Values estimated by a neural network for known or invented materials (not calculations)

Compound  Symmetry  Functional  Result
monoclinic Na3Sb  P2_1/m  ML-r2SCAN+rVV10  mean electron mass 0.120 m_e
GaSb (110) deposited on Ba3W2O9 (11-20)  -  ML-r2SCAN+rVV10 with HSE06 band edges  valence offset (film less substrate) 2.72 eV